Estimated by a model fitted to DFT

{"formula": "monoclinic Ga2O3", "case": "complex of magnesium at the gallium position and silver at the gallium position (Mg_Ga–Ag_Ga)", "xc": "surrogate HSE", "Eb (energy released on pairing) for Fermi level in the middle of the gap [eV]": -0.36}
{"formula": "alpha-quartz SiO2", "sg": "P3_221", "case": "complex of an oxygen self-interstitial and carbon at the oxygen position (O_i–C_O)", "xc": "ML-predicted HSE", "Eb (energy released on pairing) for C_O^{2-} + O_i^{2-} → (C_O–O_i)^{4-} [eV]": -2.24}
{"formula": "baddeleyite-type HfO2", "case": "complex of vanadium in an interstitial position and lithium at the hafnium position", "xc": "estimated HSE", "Eb (energy released on pairing) for Li_Hf^{3-} + vanadium_i^{0} → (Li_Hf–vanadium_i)^{3-} [eV]": 0.89}
{"formula": "diamond cubic Si", "sg": "Fd-3m", "case": "Ga on Si's site next to P on Si's site", "xc": "surrogate HSE", "Eb (energy released on pairing) for Ga_Si^{-} + P_Si^{+} → (Ga_Si–P_Si)^{0} [eV]": 0.78}
{"formula": "4H-SiC", "case": "complex of lithium in an interstitial position and magnesium at the silicon position (Li_i–Mg_Si)", "xc": "ML-HSE", "Eb (energy released on pairing) for Fermi level in the middle of the gap [eV]": 1.63}
{"formula": "alpha-Al2O3", "case": "complex of zirconium at the aluminum position and sulfur at the oxygen position (Zr_Al–S_O)", "xc": "ML-estimated HSE", "Eb (energy released on pairing) for S_O^{4+} + Zr_Al^{+} → (S_O–Zr_Al)^{5+} [eV]": -1.08}
{"formula": "wurtzite GaN", "case": "complex of titanium at the gallium position and iron at the gallium position (Ti_Ga–Fe_Ga)", "xc": "ML-HSE", "Eb (energy released on pairing) for neutral defects [eV]": 0.82}
{"formula": "C", "sg": "Fd-3m", "case": "F on C's site next to H on C's site", "xc": "ML-estimated HSE", "Eb (energy released on pairing) for F_C^{3+} + H_C^{-} → (F_C–H_C)^{2+} [eV]": 5.5}
{"formula": "monoclinic ZrO2", "sg": "P2_1/c", "case": "complex of beryllium in an interstitial position and hafnium at the zirconium position (Be_i–Hf_Zr)", "xc": "estimated HSE", "Eb (energy released on pairing) for Hf_Zr^{0} + Be_i^{2-} → (Hf_Zr–Be_i)^{2-} [eV]": 0.1}
{"formula": "cubic Y2O3", "sg": "Ia-3", "case": "complex of sodium in an interstitial position and an oxygen monovacancy (Na_i–V_O)", "xc": "estimated HSE", "Eb (energy released on pairing) for V_O^{0} + Na_i^{+} → (V_O–Na_i)^{+} [eV]": 0.47}